Surrogate-model predictions for possibly hypothetical materials (not simulated directly)

Calculations on tin dioxide (101) covered by lanthanum(001) with ML-r2SCAN+rVV10 with HSE06 band edges yield a Schottky barrier height for electrons of -0.4 eV.
Calculations on an yttrium(0001) contact to monolayer hafnium diselenide with ML-r2SCAN+rVV10 yield an ideal work of separation (unrelaxed) of 2.1 J/m².
With ML-r2SCAN+U, we obtain for Li2FeF5 (C2/c) (remark: without LO-TO splitting) a top zone-centre optical mode of 591 1/cm.
Calculations on the (110) surface of Zr2N (I41/amd) with ML-r2SCAN meta-GGA yield a work function Φ of 3.0 eV.
With ML-r2SCAN meta-GGA, we obtain for the Ti5CoNi4 (001) surface (P4/mmm) a work function Φ of 4.4 eV.
Calculations on Al0.4Zr0.36Si0.24O1.8 glass with ML-r2SCAN+rVV10 (remark: a learned potential made the glass) yield a tensile modulus of 118 GPa.
With ML-r2SCAN+U, we obtain for MnGeF6 (R-3) a bulk modulus B of 23 GPa.
Calculations on Hf0.45La0.38Si0.17O1.81 glass with ML-r2SCAN meta-GGA (remark: a learned potential made the glass) yield a total dielectric constant (electronic + ionic) of 18.
Calculations on CuAs2S4 (C2/m) with ML-HSE06 hybrid DFT yield an estimated energy band gap of 0.1 eV.
Calculations on the (015) surface of Ba2CaS3 (Immm) with an ML model of the study of adsorption in HSE06+D4 (starting from r2SCAN's structures) yield an O* adsorption energy ΔE_ads (hybrid DFT, HSE06+D4) of 1.8 eV.
With ML-r2SCAN+rVV10, we obtain for ZrAl3ZnGaAgPo3 (P-1) a G of 20 GPa.
With ML-RPBE, we obtain for the V3Zn (110) surface (Fm-3m) a RPBE Ead(OOH) of 2.0 eV.
Calculations on Er2NiIr (P21/m) with ML-r2SCAN meta-GGA yield an intrinsic resistivity at 300 K of 24 μΩ-cm.
Calculations on interstitial Pb (Pb_i) in lead metastannate (PbSnO3) (P63mc) (under the most favorable growth conditions for the defect) with ML-r2SCAN with HSE06 band edges (remark: further charges may be stable) yield a formation energy (EF = Eg/2) of 2.2 eV.
Calculations on Ra2SeO5 (I4mm) with ML-r2SCAN meta-GGA yield an electron band mass of 0.6 mₑ.
With ML-r2SCAN+rVV10, we obtain for a tungsten disilicide (001)/ScPd3(100) stack (remark: this method failed a lab check) a W_sep of 4.3 J/m².